Estimates, from a fitted model

Columns: ML-estimated fundamental gap [eV]; ML-estimated thermal conductivity [W/m·K]; ML-estimated dielectric constant; ML-estimated highest phonon frequency [meV]; ML-estimated formation enthalpy [eV per atom]
Bi2S0.46Se2.54 | 0.38 0.92 88 25 -0.30
Ba₃Dy₂O₁₈Se₆ | 4.5 1.31 10.4 100 -2.12
In₀.₇₁Ga₀.₂₉AgSe₂ | 1.4 0.63 10.3 30 -0.48
YbGdP2O8 | 4.4 5.0 9.3 140 -3.29
Cs₂SnBr₀.₇₂Cl₅.₂₈ | 4.1 0.63 6.5 39 -1.77
Cs₄Mg₀.₁₅Ba₀.₈₅Te₃ | 3.2 0.57 7.9 16 -1.39
Cl₂O₅Zn₆ | 3.6 5.0 8.4 80 -1.71
C₄HgN₆ | 4.1 3.26 5.5 330 0.58
Ge₀.₁Te₀.₉₅Pb₀.₉S₀.₀₅ | 0.33 1.20 357 7.2 -0.34
Gd₃IS₈Si₂ | 3.0 0.92 13.5 71 -1.64
As₁.₆P₀.₄O₃ | 4.4 2.16 8.1 130 -1.59
La₁.₉Ce₀.₁O₃ | 5.2 2.67 21.9 65 -3.75
Zr0.6975V0.2325Se2 | 0.34 2.18 31.7 35 -1.26
Hg3N | 0.63 7.1 17.9 44 0.33
Cs₂I₆Se | 1.3 0.416 9.0 23 -0.77
Sr₀.₉₄Ca₀.₀₆YSi₄N₇ | 4.8 4.98 13.8 130 -1.48
AsSeSmZn | 1.3 1.91 19.1 28 -1.28
CCa₂Li₂O₁₆Si₄Y₂ | 7.1 1.91 9.0 150 -3.18
Cs₃Bi₁.₆₆Sb₀.₃₄Br₉ | 2.5 0.232 12.0 25 -1.35
Cd₃PS₃Sb | 1.7 1.08 16.5 47 -0.47
FeGa₂.₉Al₀.₁ | 0.41 3.44 37.5 44 -0.21
EuTaO4 | 4.4 4.46 18.4 99 -3.44
As₂S₃Si₂Te₂ | 1.6 1.57 15.8 70 -0.34
Er₂Ge₆Lu₂O₂₁Yb₂ | 4.0 3.58 10.8 110 -2.91